Output of a DFT surrogate (not calculations):

When rhombohedral Mo12Pt6Rh3PbW2 in #160 is calculated with ML-r²SCAN, the spectral extent of optical hyperbolicity is 0.000 eV.

When hexagonal Sr3LaIn2Ga4Pd13 in #187 is calculated with ML-r²SCAN, the elastic constant C13 is 76 GPa.

When tetragonal CuSr2MnS4 in #121 is calculated with ML-r²SCAN, the saturation magnetic polarisation Js is 0.235 T.

We ran ML-r2SCAN+U on rhombohedral NiMnO3 in #148 (at 300 K) and found that its specific-heat-weighted anharmonic phonon linewidth in percent of frequency is 0.77.

When rhombohedral Y15AlZr16O56 in #166 is calculated with ML-r²SCAN, the r2SCAN band gap without spin-orbit coupling is 3.97 eV.

When orthorhombic RbNaHfS3 in #42 is calculated with ML-r2SCAN+rVV10, the valence-band density-of-states effective mass is 2.35 m₀.

When tetragonal Cs2HgSiTe4 in #121 is calculated with ML-r2SCAN+rVV10, the electron DOS mass mde is 0.43 m₀.

When YPu2In3Te3Pb2O6 in P21/m is calculated with ML-r2SCAN shifted to the HSE06 gap, the optical absorption coefficient for vertical transitions at a wavelength of 589 nm is 10.2 per μm.

When orthorhombic Zr(CN2)2 in #60 is calculated with ML-r²SCAN, the specific heat cv at 298 K is 0.638 J g⁻¹ K⁻¹.

When K2AcScTe4 in Cc is calculated with ML-r2SCAN+rVV10, the minimum lattice thermal conductivity is 0.344 W/(m·K).

When Ge7Co in Im-3m is calculated with ML-r²SCAN, the d ln μ/d ln V of the magnetic moment μ is 3.23.

We ran ML-r2SCAN+rVV10 on trigonal C4H10N8O6 in #143 and found that its energy offset between the first and second valence bands is 0.002 eV.